{"formula": "BaSm2O4", "sg": "Pnma", "xc": "ML-r2SCAN meta-GGA", "inverse volume compressibility [GPa]": 109}
{"formula": "Sc2UCo8Ni5", "sg": "I4/mmm", "xc": "ML-r2SCAN meta-GGA", "inverse volume compressibility [GPa]": 165}
{"formula": "Pd3Tl2SeS", "sg": "R3m", "xc": "ML-r2SCAN meta-GGA", "inverse volume compressibility [GPa]": 56}
{"formula": "GaSi5", "sg": "Imm2", "xc": "ML-r2SCAN meta-GGA", "inverse volume compressibility [GPa]": 83}
{"formula": "LaScSb2", "sg": "R-3m", "xc": "ML-r2SCAN+rVV10", "inverse volume compressibility [GPa]": 64}
{"formula": "Ba2Y8Te4SeS", "sg": "P4/mmm", "xc": "ML-r2SCAN+rVV10", "inverse volume compressibility [GPa]": 56}
{"formula": "La3TaTe7Ir2", "sg": "P21/m", "xc": "ML-r2SCAN+rVV10", "inverse volume compressibility [GPa]": 59}
{"formula": "V6InSbPd4Pt4", "sg": "I4/mmm", "xc": "ML-r2SCAN meta-GGA", "inverse volume compressibility [GPa]": 169}
{"formula": "SrCuPt2In2", "sg": "P-43m", "xc": "ML-r2SCAN meta-GGA", "inverse volume compressibility [GPa]": 83}
{"formula": "Ag9Zn2In", "sg": "P4/mmm", "xc": "ML-r2SCAN meta-GGA", "inverse volume compressibility [GPa]": 100}
{"formula": "FeRu5Pt4", "sg": "P4/mmm", "xc": "ML-r2SCAN meta-GGA", "inverse volume compressibility [GPa]": 280}
{"formula": "LaIr4Pt2", "sg": "I4/mmm", "xc": "ML-r2SCAN meta-GGA", "inverse volume compressibility [GPa]": 245}
{"formula": "K2BaMnV2O8", "sg": "P-3m1", "xc": "ML-r2SCAN+U", "inverse volume compressibility [GPa]": 75}
{"formula": "La2ScSn2", "sg": "P4/mbm", "xc": "ML-r2SCAN meta-GGA", "inverse volume compressibility [GPa]": 60}
{"formula": "CsTl2AgBr4", "sg": "Cmcm", "xc": "ML-r2SCAN meta-GGA", "inverse volume compressibility [GPa]": 18}
{"formula": "PrCdTl", "sg": "P6_3/mmc", "xc": "ML-r2SCAN meta-GGA", "inverse volume compressibility [GPa]": 56}
{"formula": "Hf2SiAs", "sg": "R-3m", "xc": "ML-r2SCAN meta-GGA", "inverse volume compressibility [GPa]": 130}
{"formula": "ScZr12Mg3", "sg": "P4_2/nmc", "xc": "ML-r2SCAN meta-GGA", "inverse volume compressibility [GPa]": 79}
{"formula": "Y10RuZn3", "sg": "P6_3/mmc", "xc": "ML-r2SCAN meta-GGA", "inverse volume compressibility [GPa]": 53}
{"formula": "MgZn3Hg4Sb4F4", "sg": "P4/nmm", "xc": "ML-r2SCAN meta-GGA", "inverse volume compressibility [GPa]": 49}
{"formula": "BaMgAlIr", "sg": "R3m", "xc": "ML-r2SCAN+rVV10", "inverse volume compressibility [GPa]": 45}
{"formula": "MgInSnF6", "sg": "P-1", "xc": "ML-r2SCAN+U", "inverse volume compressibility [GPa]": 25}
{"formula": "Hf10In3SbIr6Pt4", "sg": "Fmmm", "xc": "ML-r2SCAN meta-GGA", "inverse volume compressibility [GPa]": 175}
{"formula": "Sc3MnPd2", "sg": "Pmmm", "xc": "ML-r2SCAN meta-GGA", "inverse volume compressibility [GPa]": 94}
{"formula": "Sr2AgAu3", "sg": "Cm", "xc": "ML-r2SCAN meta-GGA", "inverse volume compressibility [GPa]": 57}
{"formula": "MnFe3C4", "sg": "Pm", "xc": "ML-r2SCAN meta-GGA", "inverse volume compressibility [GPa]": 235}
{"formula": "Er4Rh7Ge6", "sg": "Im-3m", "xc": "ML-r2SCAN meta-GGA", "inverse volume compressibility [GPa]": 152}
{"formula": "Na8SnGeS8", "sg": "P-1", "xc": "ML-r2SCAN meta-GGA", "inverse volume compressibility [GPa]": 27}
{"formula": "Ti6RhGa2", "sg": "I4/m", "xc": "ML-r2SCAN meta-GGA", "inverse volume compressibility [GPa]": 129}
{"formula": "Ca10Mg2Mn3Pd7", "sg": "I4/mmm", "xc": "ML-r2SCAN meta-GGA", "inverse volume compressibility [GPa]": 47}
{"formula": "RuNi3Ge4", "sg": "Pm", "xc": "ML-r2SCAN meta-GGA", "inverse volume compressibility [GPa]": 161}
{"formula": "In2SbO3(PO4)", "sg": "Cm", "xc": "ML-r2SCAN+U", "inverse volume compressibility [GPa]": 84}